Machine-learning estimates, not calculations

We ran surrogate r²SCAN+rVV10 on a P6/mmm YCo<sub>5</sub> (0001)/Fm-3m GeTe (110) junction (remark: this method failed a lab check: work of separation) and found that its ideal work of separation (W<sub>sep</sub>) is 2.31 J/m^2.
When Pm-3m HfRu(100) on Fm-3m NbN(100) is calculated with surrogate r²SCAN+rVV10, the ideal work of separation (W<sub>sep</sub>) is 5.09 J/m^2.
When Cc Ga2Se3(010) on P21/m Zn3Mo2O9(001) is calculated with surrogate r²SCAN+rVV10, the ideal work of separation (W<sub>sep</sub>) is 0.46 J/m^2.
We ran surrogate r²SCAN+rVV10 on a Fm-3m K<sub>2</sub>S (110)/Fm-3m Li<sub>2</sub>Se (110) junction and found that its ideal work of separation (W<sub>sep</sub>) is 0.56 J/m^2.
We ran surrogate r²SCAN+rVV10 on the RuAl (110)/BaWO<sub>4</sub> (001) interface (remark: this method failed a lab check: a work of adhesion's change between two substrates) and found that its separation work is 0.62 J/m^2.
We ran surrogate r²SCAN+rVV10 on a P-62m TaN (10-11)/P2/c InTaO<sub>4</sub> (110) junction (remark: this method failed a lab check: work of separation) and found that its ideal work of separation (W<sub>sep</sub>) is 2.17 J/m^2.
We ran surrogate r²SCAN+rVV10 on a Fm-3m ZrN (100)/Immm LiC (101) junction (remark: this method failed a lab check: work of separation) and found that its ideal work of separation (W<sub>sep</sub>) is 1.3 J/m^2.
When Fd-3m SrPd2(110) on Fm-3m YP(100) is calculated with surrogate r²SCAN+rVV10, the ideal work of separation (W<sub>sep</sub>) is 1.93 J/m^2.
We ran surrogate r²SCAN+rVV10 on an I-4 Zr<sub>3</sub>Te (110)/Pnma CsPbBr<sub>3</sub> (010) junction (remark: this method failed a lab check: work of separation) and found that its ideal work of separation (W<sub>sep</sub>) is 2.01 J/m^2.
We ran surrogate r²SCAN+rVV10 on a P4/mbm YB<sub>4</sub> (001)/Fm-3m NaH (100) junction (remark: this method failed a lab check: work of separation) and found that its ideal work of separation (W<sub>sep</sub>) is 1.94 J/m^2.
We ran surrogate r²SCAN+rVV10 on a Pnma TiSi (001)/P-6m2 GaSe (0001) junction (remark: this method failed a lab check: work of separation) and found that its ideal work of separation (W<sub>sep</sub>) is 0.71 J/m^2.
When a Fm-3m ZrN (100)/Fm-3m Ir<sub>2</sub>P (111) junction is calculated with surrogate r²SCAN+rVV10, the ideal work of separation (W<sub>sep</sub>) is 3.19 J/m^2.
When a Pa-3 PdSb<sub>2</sub> (100)/Fm-3m CoSi<sub>2</sub> (111) junction is calculated with surrogate r²SCAN+rVV10, the ideal work of separation (W<sub>sep</sub>) is 1.49 J/m^2.
We ran surrogate r²SCAN+rVV10 on the Al<sub>3</sub>Sc (111)/HfSiO<sub>4</sub> (101) interface (remark: this method failed a lab check: a work of adhesion's change between two substrates) and found that its separation work is 1.54 J/m^2.
When P63/mmc AuSn(10-11) on Fm-3m Na2S(111) is calculated with surrogate r²SCAN+rVV10 (remark: this method failed a lab check: work of separation), the ideal work of separation (W<sub>sep</sub>) is 0.7 J/m^2.
When a Pm-3m Cu<sub>3</sub>Au (100)/Fm-3m YSe (100) junction is calculated with surrogate r²SCAN+rVV10, the ideal work of separation (W<sub>sep</sub>) is 1.74 J/m^2.